Machine-learning estimates, not calculations

* 4H-SiC [P63mc], Cl replacing a C atom paired with O at a C site: ML-predicted HSE06 equilibrium binding energy at the conduction band's bottom 1.23 eV
* alpha-Al2O3 [R-3c], one Si atom in place of a host O atom as a nearest neighbour of the N_i defect: surrogate HSE06 binding energy (positive if they attract) (Si_O(+6) + N_i(+1) → Si_O–N_i(+7)) -0.3 eV
* monoclinic ZrO2 [P21/c], W in place of one Zr atom beside N substituting for O: ML-estimated HSE06 binding energy (positive if they attract) (N_O(+2) + W_Zr(+2) → N_O–W_Zr(+4)) -0.43 eV
* zinc-blende GaAs [F-43m], one Cl atom in place of a host As atom immediately neighbouring a single Si atom replacing As: estimated HSE06 binding energy of the +1 complex 0.58 eV
* Hf0.5Zr0.5O2 in hafnia's polar orthorhombic form, with Hf and Zr in alternate (001) planes, Sr on Hf's site next to Ta on Zr's site: estimated HSE06 charge-neutral pair binding energy 3.66 eV
* w-AlN, complex of the K_Al substitutional defect and the Al monovacancy at nearest-neighbour separation: surrogate HSE06 complex binding energy for total charge 0 2.94 eV
* monoclinic HfO2, single Se atom replacing O directly beside Na substituting for Hf: ML-HSE06 fixed-charge binding energy (q = +3) 4.62 eV
* wurtzite GaN [P63mc], Ga_i defect directly beside an extra Cr atom between lattice sites: ML-HSE06 pair binding energy (Cr_i(+1) + Ga_i(+1) → Cr_i–Ga_i(+2)) 0.66 eV
* diamond cubic Si [Fd-3m], interstitial Cr atom paired with a single P atom replacing Si at nearest-neighbour distance: ML-predicted HSE06 neutral-state association energy 0.16 eV
* zinc-blende ZnSe [F-43m], Se interstitial directly beside Cu at an interstitial site: estimated HSE06 energy released by the reaction Cu_i(-1) + Se_i(0) → Cu_i–Se_i(-1) 0.51 eV
* anatase TiO2 [I41/amd], Br occupying one O site and S on the O sublattice on neighbouring sites: ML-predicted HSE06 binding energy of the neutral pair 0.02 eV